A fitted model's guesses for possibly hypothetical materials (not calculations):

Formula; Space group; System; Theory; Ionization potential (IP) [eV]
MnCdSb(SO₄)F₄; P2₁/c, #14; (010) surface plane; ML-DFT-r2SCAN; 6.96
Lu₂Se₂S; Immm, #71; (110) surface plane; ML-r2SCAN+rVV10; 5.69
BaCaFeN₂; C2/m, #12; (100) surface plane; ML-DFT-r2SCAN; 1.65
Ag₂CuAuO₂; F222, #22; (100) surface plane; ML-r2SCAN+U; 5.42
CuGaBFeO₆; Cc, #9; (010) surface plane; ML-DFT-r2SCAN; 6.77
CaSnV₂O₈; C2/m, #12; (201) surface plane; ML-DFT-r2SCAN; 7.80
LaCu₂InO₅; Pc, #7; (100) surface plane; ML-DFT-r2SCAN; 5.08
KLaTeS; R3m, #160; (112̄0) surface plane; ML-DFT-r2SCAN; 4.48
NaCdInSe3; P2221; (110) surface; ML-DFT-r2SCAN; 5.72
Fr₂O; P3̄m1, #164; (011̄2) surface plane; ML-DFT-r2SCAN; 1.95
Mg₂P₂O₇; P2₁/c, #14; (001) surface plane; ML-DFT-r2SCAN; 7.88
K₆Li₃Al₃Sb₂As₄; C222, #21; (111) surface plane; ML-r2SCAN+rVV10; 3.09